Surrogate-model predictions (not simulated directly).

compound & space group & case & functional & remark & ionization energy [eV] \\
\hline
BeGa$_{2}$Te$_{4}$(103) & I$\bar{4}$2m, no. 121 & - & ML-r2SCAN+rVV10 & - & 5.44 \\
SmAgO$_{2}$(01$\bar{1}$5) & R$\bar{3}$m, no. 166 & - & ML-DFT (r2SCAN) & 4f levels left out & 4.80 \\
BaMgF$_{4}$ (barium magnesium tetrafluoride) & P2$_{1}$, no. 4 & (100) facet & ML-DFT (r2SCAN) & - & 7.78 \\
K$_{2}$Ni$_{2}$Sn$_{2}$O$_{7}$(10$\bar{1}$0) & P$\bar{3}$1m, no. 162 & - & ML-DFT (r2SCAN) & - & 4.07 \\
CuCaBiVO6 & Pna21 & (110) surface & ML-DFT (r2SCAN) & - & 5.50 \\
LaRhOSeS & C2/m & (001) surface & ML-DFT (r2SCAN) & - & 5.20 \\
NbO(PO$_{4}$) (niobyl phosphate) & P$\bar{1}$, no. 2 & (111) facet & ML-r2SCAN+rVV10 & - & 8.52 \\
Sc$_{2}$SiO$_{5}$ (scandium monosilicate) & C2/c, no. 15 & (10$\bar{1}$) facet & ML-DFT (r2SCAN) & - & 7.56 \\
BiGeTe3 & R-3 & (0001) surface & ML-r2SCAN+rVV10 & - & 5.29 \\
HgGa$_{2}$GeP$_{4}$(100) & I$\bar{4}$, no. 82 & - & ML-DFT (r2SCAN) & - & 5.37 \\
Mg$_{4}$GeS$_{6}$(110) & Cc, no. 9 & - & ML-DFT (r2SCAN) & - & 6.26 \\
GaAsO$_{4}$ (gallium orthoarsenate) & P$\bar{4}$2$_{1}$m, no. 113 & (103) facet & ML-DFT (r2SCAN) & - & 8.00 \\